These calculated values have been blurred a little, so none is exact

approximate HSE06 run on HfO2 (Pca21), Si_Hf substitutional defect immediately neighbouring a single C atom replacing O (remark: the host may rearrange around C_O(+4)) finished: complex binding energy for total charge +4 = 3.43 eV